# Learned estimates of DFT results for real and hypothetical materials (not calculations)

We ran ML-HSE06 + SOC on Al0.75In0.25N/In0.375Al0.5Ga0.125N, (0001) orientation, at the in-plane lattice constant of Al0.5625Ga0.4375N (remark: this method failed a lab check) and found that its conduction band offset Ec(In0.375Al0.5Ga0.125N) − Ec(In0.25Al0.75N) is -0.57 eV.
We ran ML-HSE06 + SOC on In0.625Ga0.375As0.25P0.75/GaAs, (001) orientation, at the in-plane lattice constant of GaP (remark: this method failed a lab check) and found that its conduction band offset Ec(GaAs) − Ec(In0.625Ga0.375As0.25P0.75) is 0.25 eV.
When Ge0.90625Si0.09375/GaP0.875As0.125, (001) orientation, at the in-plane lattice constant of Si0.75Ge0.25 is calculated with ML-HSE06 + SOC (remark: this method failed a lab check), the conduction band offset Ec(GaAs0.125P0.875) − Ec(Si0.09375Ge0.90625) is 0.05 eV.
When InP/AlSb0.625P0.375, (001) orientation, at the in-plane lattice constant of GaSb is calculated with ML-HSE06 + SOC (remark: this method failed a lab check), the conduction band offset Ec(AlP0.375Sb0.625) − Ec(InP) is 0.49 eV.
We ran ML-HSE06 + SOC on InP0.75As0.25/Ga0.125In0.875As, (001) orientation, at the in-plane lattice constant of GaAs (remark: this method failed a lab check) and found that its conduction band offset Ec(In0.875Ga0.125As) − Ec(InAs0.25P0.75) is -0.32 eV.
We ran ML-HSE06 + SOC on Ga0.4375In0.5625As/GaSb0.9375As0.0625, (001) orientation, at the in-plane lattice constant of GaSb (remark: this method failed a lab check) and found that its conduction band offset Ec(GaAs0.0625Sb0.9375) − Ec(In0.5625Ga0.4375As) is 0.73 eV.
We ran ML-HSE06 + SOC on Ge/In0.75Ga0.25As0.4375Sb0.5625, (110) orientation, at the in-plane lattice constant of GaAs (remark: this method failed a lab check) and found that its conduction band offset Ec(In0.75Ga0.25As0.4375Sb0.5625) − Ec(Ge) is -0.39 eV.
We ran ML-HSE06 + SOC on In0.9375Al0.0625As0.875Sb0.125/Ge, (001) orientation, at the in-plane lattice constant of InP (remark: this method failed a lab check) and found that its conduction band offset Ec(Ge) − Ec(In0.9375Al0.0625As0.875Sb0.125) is 0.21 eV.